Ca3Ge2As4 (P21/c, monoclinic), Si_As defect by ML-HSE06 (remark: further charges may be stable) => transition level above valence band (0/-1) 0.26 eV
Bi2Se2S (P-3m1, trigonal), V_Se defect by ML-HSE06 (remark: further charges may be stable) => transition level above valence band (0/-1) 1.04 eV
SrK2P4O12 (I-4, tetragonal), Li_Sr defect by ML-HSE06 (remark: further charges may be stable) => transition level above valence band (0/-1) 0.91 eV
chalcopyrite magnesium germanium phosphide, P_i defect by ML-r2SCAN with HSE06 band edges (remark: further charges may be stable) => transition level above valence band (0/-1) 1.20 eV
arsenic triselenide (P21/c, monoclinic), N_Se defect by ML-r2SCAN+rVV10 with HSE06 band edges (remark: further charges may be stable) => transition level above valence band (0/-1) 0.51 eV
MgCuGeIrO5 (P-43m, cubic), V_O defect by ML-r2SCAN with HSE06 band edges (remark: further charges may be stable) => transition level above valence band (0/-1) 1.34 eV
KLa2PTe2 (P-3m1), Fe on La's site by ML-r2SCAN+rVV10 with HSE06 band edges (remark: further charges may be stable) => transition level above valence band (0/-1) 0.77 eV
V2TiRb2O8 (P4bm, tetragonal), Vac_O defect by ML-r2SCAN with HSE06 band edges (remark: further charges may be stable) => transition level above valence band (0/-1) 4.23 eV
Ca4Sb2O (I4/mmm, tetragonal), C_Sb defect by ML-HSE06 (remark: further charges may be stable) => transition level above valence band (0/-1) 0.46 eV
PtK2Se2 (Cmc21, orthorhombic), V_Se defect by ML-DD-RSH-CAM (remark: further charges may be stable) => transition level above valence band (0/-1) 2.27 eV
K3OCl (Pm-3m), interstitial Cl by ML-DD-RSH-CAM (remark: further charges may be stable) => transition level above valence band (0/-1) 2.30 eV
GaYO3 (Pnma, orthorhombic), Mg_Ga defect by ML-r2SCAN with HSE06 band edges (remark: further charges may be stable) => transition level above valence band (0/-1) 0.88 eV
Rb2ZnH4 (Pnma), Cu on Zn's site by ML-HSE06 (remark: further charges may be stable) => transition level above valence band (0/-1) 2.84 eV
Cu6BaGe2S8 (Pbcm, orthorhombic), Cl_S defect by ML-r2SCAN with HSE06 band edges (remark: further charges may be stable) => transition level above valence band (0/-1) 1.23 eV
zinc thiogallate (I-4, tetragonal), Cr_Ga defect by ML-r2SCAN with HSE06 band edges (remark: further charges may be stable) => transition level above valence band (0/-1) 2.27 eV
V2RhAg2Se6 (P-1, triclinic), Vac_Ag defect by ML-r2SCAN+rVV10 with HSE06 band edges (remark: further charges may be stable) => transition level above valence band (0/-1) 0.12 eV